Rough figures, taken from calculations and perturbed at random

According to approximate HSE, S on O's site next to interstitial Na in α-quartz SiO2 [P3221] (remark: S_O–Na_i(+3) may not be converged; the host may rearrange around S_O–Na_i(+3); S_O(+2) may not be converged; the host may rearrange around S_O(+2)) has an E$_b$ ($\mathrm{S_{O}}^{+2}$ + $\mathrm{Na_{i}}^{+1}$ ⇌ ($\mathrm{S_{O}}$-$\mathrm{Na_{i}}$)$^{+3}$, energy released on pairing) of -1.64 eV.
At the approximate HSE level, the $\mathrm{Li_{Ga}}$-$\mathrm{Ti_{Ga}}$ associate in monoclinic gallium sesquioxide shows an E$_b$ (Fermi level at the host's own trapped hole's level, energy released on pairing) of -0.02 eV.
According to approximate r²SCAN, nitrogen interstitial migration in bixbyite diindium trioxide [Ia$\bar{3}$] (q=+3) has a 3D migration barrier of 0.49 eV.
According to approximate HSE, Cd on Ga's site next to interstitial F in wurtzite GaN [P63mc] (remark: Cd_Ga–F_i can rearrange into a lower defect; F_i can rearrange into a lower defect) has an E$_b$ (neutral pair from neutral constituents, energy released on pairing) of 0.85 eV.
At the approximate HSE level, the $\mathrm{C_{Si}}$-$\mathrm{F_{i}}$ associate in 4H-carborundum (remark: the host may rearrange around C_Si–F_i(+1); C_Si–F_i can rearrange into a lower defect) shows an E$_b$ ($\mathrm{C_{Si}}^{0}$ + $\mathrm{F_{i}}^{+1}$ ⇌ ($\mathrm{C_{Si}}$-$\mathrm{F_{i}}$)$^{+1}$, energy released on pairing) of 1.56 eV.
At the approximate HSE level, the $\mathrm{C_{O}}$-$\mathrm{C_{O}}$ associate in alpha-aluminum(III) oxide [R$\bar{3}$c] (remark: a level of C_O–C_O may be missing) shows an E(+1/+2) - E$_{VBM}$ of 3.71 eV.
According to approximate HSE, the $\mathrm{V_{Al}}$-$\mathrm{V_{N}}$ associate in wurtzite aluminium nitride has an E(0/+1) - E$_{VBM}$ of 1.14 eV.
At the approximate r²SCAN level, diffusion of silicon-site germanium via silicon vacancies in C54 titanium disilicide [Fddd] shows a migration barrier along [3 $\bar{1}$ 0] of 0.63 eV.
According to approximate HSE, Ba on Hf's site next to Ca on Hf's site in monoclinic HfO2 [P21/c] (remark: the host may rearrange around Ba_Hf–Ca_Hf(0); the host may rearrange around Ba_Hf(0); the host may rearrange around Ca_Hf(0)) has an E$_b$ (neutral pair from neutral constituents, energy released on pairing) of 1.83 eV.
According to approximate HSE, the $\mathrm{N_{O}}$-$\mathrm{V_{O}}$ associate in MgO (magnesium monoxide) [Fm$\bar{3}$m] has an E(0/+1) - E$_{VBM}$ of 3.55 eV.
At the approximate HSE level, Ga on Hf's site next to Ti on Hf's site in HfZrO4 [Pc] (an ordered alloy) (remark: some electrons of Ga_Hf–Ti_Hf(-4) may be the host's own; the host may rearrange around Ga_Hf–Ti_Hf(-4)) shows an E$_b$ ($\mathrm{Ga_{Hf}}^{-2}$ + $\mathrm{Ti_{Hf}}^{-2}$ ⇌ ($\mathrm{Ga_{Hf}}$-$\mathrm{Ti_{Hf}}$)$^{-4}$, energy released on pairing) of -0.34 eV.
According to approximate HSE, the $\mathrm{Cu_{Zn}}$-$\mathrm{Li_{i}}$ associate in wurtzite zinc monoxide [P6$_3$mc] has an E$_b$ ($\mathrm{Cu_{Zn}}^{0}$ + $\mathrm{Li_{i}}^{+1}$ + e⁻ ⇌ ($\mathrm{Cu_{Zn}}$-$\mathrm{Li_{i}}$)$^{0}$, energy released on pairing) of 1.12 eV.